Estimated by a model fitted to DFT

1. 2H-MoS2 [P63/mmc], B on Mo's site next to W on Mo's site: ML-predicted HSE06 association energy (EF at the CBM, positive if bound) -0.17 eV
2. diamond cubic Si [Fd-3m, #227], Mn_i–Cr_i pair: estimated HSE06 association energy ((Cr_i–Mn_i)• formed from Cr_i• + Mn_i×, positive if bound) 0.94 eV
3. β-Ga2O3, As_O–Ag_Ga pair: estimated HSE06 association energy (EF at the CBM, positive if bound) -0.43 eV